# ML estimates for real and hypothetical materials

When amorphous ZrO2–TiO2–B2O3 (69.7 mol% ZrO2, 27.7 mol% TiO2, 2.6 mol% B2O3) is calculated with ML-r2SCAN+rVV10 (remark: a learned potential made the glass), the mass per unit volume is 5.0 g cm⁻³.
When the cubic SrF2(111)/α-Li3N(10-10) heterojunction is calculated with ML-r2SCAN+rVV10 with HSE06 band edges, the barrier height for holes going from the film to the substrate is -6.3 eV.
We ran ML-r2SCAN+rVV10 on trigonal Hf5LiS6Se (#164) and found that its formation energy per atom is -1.7 eV per atom.
When orthorhombic Cl6HfMg (#31) is calculated with ML-r2SCAN+U+rVV10, the formation energy per atom is -2.1 eV per atom.